# Approximate values from a learned model for known or invented materials

- thallium gallium oxide TlGaO<sub>2</sub> (Ima2, orthorhombic): ML-r²SCAN E<sub>coh</sub> per atom 4.24 eV/atom
- Ca5V3O12F (Pnna): ML-r²SCAN+rVV10 net spin moment 0.000 μB/atom
- intermetallic MnTi<sub>2</sub>Mo<sub>8</sub> (C2/m, monoclinic): ML-r²SCAN real part of the dielectric constant at a wavelength of 633 nm -2.4
- H14 I1 N1 O1 P8 (P2<sub>1</sub>, monoclinic): ML-r²SCAN+rVV10 energy separation ΔE to the next valence band 0.004 eV
- amorphous silicon boron phosphorus oxide (B/(Si+B+P) = 0.25, P/(Si+B+P) = 0.17): ML-r²SCAN+rVV10 (remark: a learned potential made the glass) average cation coordination number 3.78
- ZrSi (010) (Cmcm) grown on AcH<sub>2</sub> (111) (Fm-3m): ML-r²SCAN+rVV10 CPD 2.19 eV
- Zr6CuRh (Pm-3): ML-r²SCAN total DOS at the Fermi energy 1.16 per eV per atom
- aluminum gallium oxide Al<sub>4</sub>GaO<sub>3</sub> (I4/mmm, tetragonal): ML-r²SCAN single-crystal elastic constant C66 65.7 GPa
- intermetallic SrTi<sub>3</sub>Zn<sub>8</sub> (R-3m, rhombohedral): ML-r²SCAN single-crystal elastic constant C44 56.3 GPa
- Ba3 Cd9 Hg4 O36 Sb8 (P-3m1, trigonal): ML-r²SCAN shifted to the HSE06 gap static refractive index n(0) 2.03
- silver chromium zirconium sulfide AgCrZrS<sub>4</sub> (P2, monoclinic), (110) facet, from the bulk band edges: ML-HSE EA 4.59 eV
- Zr<sub>5</sub>Ge<sub>3</sub> (10-10) (P6<sub>3</sub>/mcm) grown on SnO<sub>2</sub> (100) (P4<sub>2</sub>/mnm): ML-r²SCAN+rVV10 shortest distance across the interface 2.01 angstrom